Formula  Space group  Theory  Imaginary dielectric function ε$_{2}$(633 nm)
Ge$_{2}$Ta$_{4}$W$_{3}$  No. 164  ML-r²SCAN  26.5
Mn$_{6}$Sc$_{5}$Ti  No. 71  ML-r²SCAN  9.7
Sn$_{3}$Ni$_{5}$Ca  No. 63  ML-r²SCAN  14.2
Au$_{3}$InBa$_{2}$As$_{4}$  No. 12  ML-r²SCAN  14.7
AuCaSrGe$_{3}$  No. 69  ML-r²SCAN  15.5
Sn$_{4}$Zn$_{3}$PtSr$_{2}$  No. 115  ML-r²SCAN  17.5
Hf$_{2}$Ag$_{9}$Sc$_{3}$  No. 71  ML-r²SCAN  13.8
CP$_{2}$  No. 65  ML-r²SCAN  3.5